* cinnabar mercury(II) telluride, substitutional samarium on the mercury site (SmHg), at the chemical potential limit most favorable to the defect: ML-r²SCAN+rVV10 with HSE06 band edges (remark: further charges may be stable) ΔH_f (E_F = E_VBM + E_g/2) 1.04 eV
* glassy Al0.66La0.26Si0.08O1.54: ML-DFT-r2SCAN (remark: a learned potential made the glass) static relative permittivity ε_r 12.4